# Output of a DFT surrogate

With ML-r2SCAN meta-GGA, we obtain for tetragonal SrNi2B2C in I4/mmm a volume of 12 Å³ per atom.